Ga<sub>4</sub>Fe<sub>3</sub>Co<sub>8</sub>Ge<sub>5</sub> (space group P4/nmm) / ML-r²SCAN / interband contribution to ε<sub>2</sub> at 1.25 eV 27.9
Sr<sub>2</sub>Pt<sub>3</sub>AuBi<sub>4</sub> (space group P-4m2) / ML-r2SCAN+rVV10 / interband contribution to ε<sub>2</sub> at 1.25 eV 22.5
Ti<sub>4</sub>TaC<sub>5</sub> (space group I4/m) / ML-r²SCAN / interband contribution to ε<sub>2</sub> at 1.25 eV 8.9
Au<sub>6</sub>AlSi (space group P-1) / ML-r²SCAN / interband contribution to ε<sub>2</sub> at 1.25 eV 41.0
Zr<sub>3</sub>NiPo<sub>9</sub>Bi<sub>3</sub>Te<sub>12</sub> (space group Cmm2) / ML-r²SCAN / interband contribution to ε<sub>2</sub> at 1.25 eV 20.7
LaRhCuAl<sub>2</sub> (space group P4/nmm) / ML-r²SCAN / interband contribution to ε<sub>2</sub> at 1.25 eV 28.9
Mg<sub>8</sub>PdAg<sub>2</sub> (space group Immm) / ML-r²SCAN / interband contribution to ε<sub>2</sub> at 1.25 eV 15.0
Y<sub>3</sub>AuC (space group Imma) / ML-r²SCAN / interband contribution to ε<sub>2</sub> at 1.25 eV 12.8
SmPdGe (space group P-62m) / ML-r²SCAN / interband contribution to ε<sub>2</sub> at 1.25 eV 19.5
La<sub>2</sub>Pt<sub>3</sub>In<sub>5</sub> (space group Ibam) / ML-r²SCAN / interband contribution to ε<sub>2</sub> at 1.25 eV 23.5
TiCoLiRh (space group Pmmm) / ML-r²SCAN / interband contribution to ε<sub>2</sub> at 1.25 eV 31.4
SbSc<sub>2</sub>TiO<sub>8</sub> (space group Cmmm) / ML-r²SCAN / interband contribution to ε<sub>2</sub> at 1.25 eV 0.67
SbPdAl4 (space group Cmcm) / ML-r²SCAN / interband contribution to ε<sub>2</sub> at 1.25 eV 39.6
La<sub>9</sub>Si<sub>15</sub>B<sub>4</sub>P<sub>6</sub> (space group Pm) / ML-r²SCAN / interband contribution to ε<sub>2</sub> at 1.25 eV 19.6
LaSc<sub>10</sub>Tl<sub>12</sub>CoB<sub>2</sub>Ru (space group Pm) / ML-r²SCAN / interband contribution to ε<sub>2</sub> at 1.25 eV 32.0
Ba3Pd2Sn7 (space group I-42m) / ML-r²SCAN / interband contribution to ε<sub>2</sub> at 1.25 eV 23.9
gadolinium monosilicide (space group Pm-3m) / ML-r²SCAN / interband contribution to ε<sub>2</sub> at 1.25 eV 22.0
Zn<sub>3</sub>RhCu<sub>2</sub> (space group Cmmm) / ML-r²SCAN / interband contribution to ε<sub>2</sub> at 1.25 eV 23.9
NbPdPtPa (space group P4mm) / ML-r²SCAN / interband contribution to ε<sub>2</sub> at 1.25 eV 35.0
Al<sub>2</sub>N (space group Pmmn) / ML-r²SCAN / interband contribution to ε<sub>2</sub> at 1.25 eV 11.1
CaRhIrGe<sub>2</sub> (space group I-4m2) / ML-r²SCAN / interband contribution to ε<sub>2</sub> at 1.25 eV 17.8
HfAg4 (space group I4/m) / ML-r²SCAN / interband contribution to ε<sub>2</sub> at 1.25 eV 33.6
UVRu2 (space group P4/mmm) / ML-r²SCAN / interband contribution to ε<sub>2</sub> at 1.25 eV 44.3
Ni3ZnB2 (space group C2/m) / ML-r²SCAN / interband contribution to ε<sub>2</sub> at 1.25 eV 27.0
Ba<sub>3</sub>Co<sub>3</sub>Ni<sub>3</sub>Mo<sub>2</sub>As<sub>22</sub> (space group C2/m) / ML-r²SCAN / interband contribution to ε<sub>2</sub> at 1.25 eV 17.4
La<sub>5</sub>Mg<sub>2</sub>In<sub>11</sub>Ni (space group P4/nmm) / ML-r²SCAN / interband contribution to ε<sub>2</sub> at 1.25 eV 36.9
Zr<sub>2</sub>Rh<sub>5</sub>Pt (space group Pbam) / ML-r²SCAN / interband contribution to ε<sub>2</sub> at 1.25 eV 45.6
NdNiAl<sub>3</sub> (space group R-3c) / ML-r²SCAN / interband contribution to ε<sub>2</sub> at 1.25 eV 23.7
La<sub>2</sub>MgAu<sub>3</sub>Hf<sub>4</sub> (space group P-4m2) / ML-r²SCAN / interband contribution to ε<sub>2</sub> at 1.25 eV 27.1
IrRh<sub>2</sub>Pt (space group I-4m2) / ML-r²SCAN / interband contribution to ε<sub>2</sub> at 1.25 eV 57.0
Pr<sub>2</sub>InSi (space group P2<sub>1</sub>/m) / ML-r²SCAN / interband contribution to ε<sub>2</sub> at 1.25 eV 16.0
Mg<sub>2</sub>Ti<sub>6</sub>Sn<sub>4</sub>Pd<sub>3</sub>Se (space group P4/mmm) / ML-r²SCAN / interband contribution to ε<sub>2</sub> at 1.25 eV 28.7